# Surrogate-model predictions for materials that may not exist

Compound & Method & Remark & Work of separation [J/m²] \\
\hline
Pbca ZnSb(100) on P-3m1 MgI2(0001) & ML-r2SCAN+rVV10 & this method failed a lab check & 0.2 \\